crystal & symmetry & case & theory & remark & result \\
\hline
Y5Cr & C2/m & - & ML-r²SCAN & - & modulus of rigidity 26.1 GPa \\
La2AlB2 & Cmmm & - & ML-r²SCAN, from the Fermi surface & - & direction-averaged plasma frequency 3.89 eV \\
Sc$_{2}$Co$_{3}$Si & P6$_{3}$/mmc, No. 194 & neutral Co monovacancy, Co-rich & ML-r²SCAN & - & ΔE$_{f}$ 1.58 eV \\
Ti$_{6}$Al$_{2}$N & P$\bar{3}$m1, No. 164 & - & ML-r²SCAN & - & modulus of rigidity 69 GPa \\
Co$_{3}$Ni$_{6}$P$_{2}$Se$_{3}$ & Pmma, No. 51 & - & ML-r²SCAN & - & estimated bandgap 0.00 eV \\
Li$_{2}$TaNbO$_{4}$ & P$\bar{6}$m2, No. 187 & - & ML-r²SCAN & - & hole effective mass m$_{p}$* 0.75 m0 \\
BiMnInSe$_{3}$ & Cm, No. 8 & - & ML-r²SCAN+rVV10 & - & modulus of rigidity 10.4 GPa \\
a-SiO$_{2}$–B$_{2}$O$_{3}$–ZnO–SrO (60.8 mol% SiO$_{2}$, 17 mol% B$_{2}$O$_{3}$, 12.9 mol% ZnO, 9.4 mol% SrO) & - & - & ML-r²SCAN with HSE06's shift & a learned potential made the glass; this method failed a lab check & estimated Tauc-plot optical bandgap 6.03 eV \\
BaCaS$_{2}$ & P6$_{3}$/mmc, No. 194 & (0001)-oriented surface & ML-r²SCAN & - & adsorption energy E$_{ads}$ of H at the r2SCAN level 0.66 eV \\
CsHg$_{8}$ & I4/mmm, No. 139 & (110)-oriented surface & ML-r²SCAN & - & electron work function 3.34 eV \\
RbSb$_{3}$S$_{5}$ & P2$_{1}$/c, No. 14 & - & ML-r²SCAN & - & high-frequency relative permittivity 7.42 \\
a-SiO$_{2}$–CaO–K$_{2}$O (45.3 mol% SiO$_{2}$, 38.4 mol% CaO, 16.3 mol% K$_{2}$O) & - & - & ML-r²SCAN & a learned potential made the glass & static relative permittivity 8.4 \\
Mo(110) on SnO2(101) (rutile structure) & - & - & ML-r²SCAN+rVV10 & this method failed a lab check & work of separation 3.64 J m-2 \\
Sm$_{2}$HfO$_{5}$ & Pnma, No. 62 & - & ML-r²SCAN & - & electron effective mass 0.76 m0 \\
a-Si$_{0.63}$Ge$_{0.32}$Y$_{0.05}$O$_{1.46}$N$_{0.34}$ & - & - & ML-r²SCAN with HSE06's shift & a learned potential made the glass; this method failed a lab check & estimated Tauc-plot optical bandgap 4.77 eV \\
RuAl(110)–1L-ZrS$_{2}$ interface & - & - & ML-r²SCAN+rVV10 with HSE06 band edges & this method failed a lab check & electron Schottky barrier 0.57 eV \\